Surrogate-model predictions for possibly hypothetical materials:

Formula	Functional	Remark	Work of separation [J/m2]
orthorhombic Co<sub>2</sub>Si (100)/cubic GaSb (110)	ML-r2SCAN+rVV10	this method failed a lab check	2.90
cubic Fe<sub>4</sub>N (110)/fcc Cu (111), fit 2	ML-r2SCAN+rVV10	this method failed a lab check	3.27
hexagonal SrP (10-10)/tetragonal Ba<sub>2</sub>ZrO<sub>4</sub> (001)	ML-r2SCAN+rVV10	this method failed a lab check	0.91
cubic NbO (100)/zircon-type NbBO<sub>4</sub> (110)	ML-r2SCAN+rVV10	this method failed a lab check	2.82
rhombohedral Zr<sub>3</sub>O (11-23)/trirutile MgSb<sub>2</sub>O<sub>6</sub> (100)	ML-r2SCAN+rVV10	this method failed a lab check	5.42
cubic LaSe (100)/hexagonal CuAlO<sub>2</sub> (10-10)	ML-r2SCAN+rVV10	this method failed a lab check	0.90
rhombohedral NiS (10-11)/hexagonal Sc<sub>5</sub>Si<sub>3</sub> (10-10)	ML-r2SCAN+rVV10	this method failed a lab check	3.37
orthorhombic Sc<sub>2</sub>S<sub>3</sub> (001)/tetragonal SnO<sub>2</sub> (110)	ML-r2SCAN+rVV10	this method failed a lab check	0.96
hexagonal Tb (10-10)/cubic InAs (100), fit 2	ML-r2SCAN+rVV10	this method failed a lab check	2.88
hexagonal Ti<sub>5</sub>Si<sub>3</sub> (10-10)/cubic Sc<sub>3</sub>InN (110)	ML-r2SCAN+rVV10	this method failed a lab check	2.90
fcc Pd (111)/hexagonal CdSe (10-10)	ML-r2SCAN+rVV10	this method failed a lab check	1.64
hexagonal MoSe<sub>2</sub> (0001)/cubic GaSb (110)	ML-r2SCAN+rVV10	this method failed a lab check	0.23
pyrochlore Gd<sub>2</sub>Ti<sub>2</sub>O<sub>7</sub> (110)/cubic AlP (110)	ML-r2SCAN+rVV10	this method failed a lab check	0.99
rhombohedral HgIn (11-20)/hexagonal Ti<sub>2</sub>GaC (0001)	ML-r2SCAN+rVV10	this method failed a lab check	3.19
tetragonal Nb<sub>3</sub>Si (100)/pyrite-type PdAs<sub>2</sub> (100)	ML-r2SCAN+rVV10	this method failed a lab check	3.17
body-centered tetragonal In (101)/orthorhombic ScAlO<sub>3</sub> (001)	ML-r2SCAN+rVV10	this method failed a lab check	0.66
cubic TiIr<sub>3</sub> (110)/monoclinic Sr<sub>2</sub>Ru<sub>3</sub>O<sub>10</sub> (110)	ML-r2SCAN+rVV10	this method failed a lab check	4.15
hexagonal Mg (0001)/tetragonal PbClF (001)	ML-r2SCAN+rVV10	this method failed a lab check	0.33
Fm-3m Cs2PtCl6(110) on P-31m CaSb2O6(10-12)	ML-r2SCAN+rVV10	this method failed a lab check	0.30
F-43m GaSb(110) on Fddd Sc2S3(001)	ML-r2SCAN+rVV10	this method failed a lab check	0.39
tetragonal W<sub>5</sub>Si<sub>3</sub> (101)/fcc Cu (111)	ML-r2SCAN+rVV10	this method failed a lab check	3.65
cubic In<sub>2</sub>O<sub>3</sub> (110)/tetragonal HfH<sub>2</sub> (101)	ML-r2SCAN+rVV10	this method failed a lab check	2.60
hexagonal NbB<sub>2</sub> (10-11)/tetragonal Cu<sub>2</sub>ZnGeSe<sub>4</sub> (001)	ML-r2SCAN+rVV10	this method failed a lab check	1.09
orthorhombic RbO (011)/orthorhombic PbBr<sub>2</sub> (001)	ML-r2SCAN+rVV10	this method failed a lab check	0.36